ML-r²SCAN+rVV10 predicts that amorphous Ge–As–Te (44 at.% Ge, 5 at.% As and 51 at.% Te) (remark: a learned potential made the glass) has a mass density of 5.44 g/cc. ML-r2SCAN predicts that amorphous Co–Sc–Ti (76 at.% Co, 18 at.% Sc and 6 at.% Ti) (remark: a learned potential made the glass) has a mass density of 7.07 g/cc.